Compound	Symmetry	Case	Method	Surface energy [J/m²]
Sc3Zn	#166	(0001) surface	ML-r2SCAN+rVV10	1.43